Surrogate-model predictions for real and hypothetical materials (not first-principles results):

Compound & Space group & Functional & Electron-phonon resistivity at 300 K [μΩ cm] \\
\hline
Ca7Ni6Ru14PtC14 & Fddd & ML-DFT-r2SCAN & 73 \\
Zr$_{7}$TaNb$_{8}$N$_{16}$ & R$\bar{3}$m, #166 & ML-DFT-PBEsol & 29.0 \\
BaPdAu$_{6}$ & P4/mmm, #123 & ML-DFT-r2SCAN & 17.3 \\
TiNbTe$_{4}$ & P2/m, #10 & ML-DFT-PBEsol & 80 \\
InCo$_{3}$Nb$_{4}$ & Im$\bar{3}$m, #229 & ML-DFT-PBEsol & 73 \\
Li$_{2}$Si & R$\bar{3}$m, #166 & ML-DFT-r2SCAN & 23.4 \\
nickel(II) telluride & R3m, #160 & ML-DFT-r2SCAN & 22.1 \\
Sr2Ni2Zn3 & C2/m & ML-DFT-PBEsol & 22.9 \\
ErNiC$_{2}$ & Amm2, #38 & ML-DFT-r2SCAN & 63 \\
Al$_{2}$AgNi$_{2}$ & P4/mbm, #127 & ML-DFT-r2SCAN & 9.6 \\
Ta$_{2}$O & P$\bar{3}$m1, #164 & ML-DFT-r2SCAN & 27.5 \\
Cr$_{5}$AsO$_{5}$ & C2/m, #12 & ML-DFT-r2SCAN & 63 \\
La$_{3}$NiSn$_{3}$Pd & Cmcm, #63 & ML-DFT-r2SCAN & 76 \\
TaO & P-6m2 & ML-DFT-r2SCAN & 21.6 \\
MgRh2Sb & Fm-3m & ML-DFT-r2SCAN & 24.0 \\
Ba$_{2}$NdN$_{2}$ & P$\bar{3}$m1, #164 & ML-DFT-r2SCAN & 47 \\
Fe$_{7}$Sb$_{5}$NO$_{13}$ & C2/m, #12 & ML-DFT-r2SCAN & 60 \\
Ni$_{2}$Cu$_{3}$Zn$_{4}$Ga & P4/mmm, #123 & ML-DFT-r2SCAN & 7.0 \\
Ti$_{3}$NSe$_{3}$ & P2$_{1}$/m, #11 & ML-DFT-r2SCAN & 114 \\
LiCuP & P4/nmm, #129 & ML-DFT-PBEsol & 15.3 \\
HfNi$_{12}$ & Fm$\bar{3}$m, #225 & ML-PBEsol+SOC & 13.6 \\
SrZr2Al2Ru & Cmmm & ML-DFT-r2SCAN & 57 \\
AlCu$_{2}$Si$_{2}$ & I4/mmm, #139 & ML-DFT-r2SCAN & 9.1 \\
Ti$_{3}$Fe$_{4}$Zn & P$\bar{6}$, #174 & ML-DFT-r2SCAN & 36.2 \\